A fitted model's guesses (not calculations)

Q: What does ML-DFT-r2SCAN give for Zn$_3$NF$_3$ (Pm$\bar{3}$m, no. 221)?
A: The Debye temp. is 490 K.

Task: estimate the ML-DFT-r2SCAN result for Zn3Al2S6 (R3).
Answer: Debye temp. 371 K

Task: estimate the ML-DFT-r2SCAN result for Hf4AlC2As (P-6m2).
Answer: Debye temp. 415 K

Q: What does ML-DFT-r2SCAN give for OsV$_5$ (R3m, no. 160)?
A: The Debye temp. is 438 K.

Q: What does ML-DFT-r2SCAN give for Au$_3$Nb (P4/mmm, no. 123)?
A: The Debye temp. is 203 K.

Q: What does ML-DFT-r2SCAN give for TaNb3Ir4W4 (P-1)?
A: The Debye temp. is 367 K.

Q: What does ML-DFT-r2SCAN give for IrNiTi$_4$ (P4/mmm, no. 123)?
A: The Debye temp. is 427 K.

Task: estimate the ML-DFT-r2SCAN result for YTeTaO6 (Cmce).
Answer: Debye temp. 414 K

Task: estimate the ML-DFT-r2SCAN result for Ta3Se4 (C2/m).
Answer: Debye temp. 295 K

Task: estimate the ML-r²SCAN+rVV10 result for Pb6WO6(BO3)2 (Pmm2).
Answer: Debye temp. 208 K

Task: estimate the ML-DFT-r2SCAN result for Nb$_3$S$_5$ (P$\bar{1}$, no. 2).
Answer: Debye temp. 414 K

Q: What does ML-r²SCAN+rVV10 give for SnLa$_4$Se$_4$ (C2/m, no. 12)?
A: The Debye temp. is 223 K.

Q: What does ML-DFT-r2SCAN give for Pt$_2$RhNb (P4/mmm, no. 123)?
A: The Debye temp. is 383 K.

Q: What does ML-DFT-r2SCAN give for Al$_4$Zn$_2$Si$_3$Ge$_3$Ir$_8$ (P$\bar{4}$m2, no. 115)?
A: The Debye temp. is 347 K.

Q: What does ML-DFT-r2SCAN give for Mn$_2$YSi$_2$B (P4/mmm, no. 123)?
A: The Debye temp. is 568 K.

Task: estimate the ML-r²SCAN+rVV10 result for ThLaAs (P4/nmm, no. 129).
Answer: Debye temp. 226 K

Q: What does ML-DFT-r2SCAN give for RhTiSi (P2/m, no. 10)?
A: The Debye temp. is 511 K.

Q: What does ML-DFT-r2SCAN give for Cu$_8$Ag$_3$Pt (R3m, no. 160)?
A: The Debye temp. is 312 K.

Task: estimate the ML-DFT-r2SCAN result for Al$_4$IrRhLa$_2$ (Amm2, no. 38).
Answer: Debye temp. 281 K

Q: What does ML-DFT-r2SCAN give for Ru$_4$MgSi$_{12}$ (Im$\bar{3}$, no. 204)?
A: The Debye temp. is 419 K.

Task: estimate the ML-r²SCAN+rVV10 result for Cs2TeO2 (P63).
Answer: Debye temp. 138 K

Q: What does ML-r²SCAN+rVV10 give for CaI$_4$Se$_5$ (I4/mmm, no. 139)?
A: The Debye temp. is 158 K.

Q: What does ML-DFT-r2SCAN give for Sn$_6$Sc$_8$CaSr$_3$O$_4$ (I4/mmm, no. 139)?
A: The Debye temp. is 351 K.

Q: What does ML-DFT-r2SCAN give for BiRh$_3$ (Pmma, no. 51)?
A: The Debye temp. is 255 K.

Q: What does ML-r²SCAN+U give for Ca3Cr2Si4O14 (C2/c)?
A: The Debye temp. is 602 K.

Q: What does ML-DFT-r2SCAN give for Ag2BeIn2S5 (Cm)?
A: The Debye temp. is 255 K.

Task: estimate the ML-DFT-r2SCAN result for AlZn$_2$Rh$_4$Mg (P4/mmm, no. 123).
Answer: Debye temp. 440 K

Task: estimate the ML-DFT-r2SCAN result for BaK$_2$Ge$_4$B$_{14}$N$_{14}$ (P1, no. 1).
Answer: Debye temp. 509 K

Task: estimate the ML-DFT-r2SCAN result for In$_7$GeIr$_4$O$_{21}$ (I4/mmm, no. 139).
Answer: Debye temp. 459 K

Task: estimate the ML-r²SCAN+U result for SrCo2F8 (C2).
Answer: Debye temp. 327 K

Task: estimate the ML-DFT-r2SCAN result for SiCo8 (I4/mmm).
Answer: Debye temp. 505 K

Q: What does ML-DFT-r2SCAN give for Mg$_9$Hf$_3$Y$_3$S$_2$NO$_{16}$ (P$\bar{1}$, no. 2)?
A: The Debye temp. is 562 K.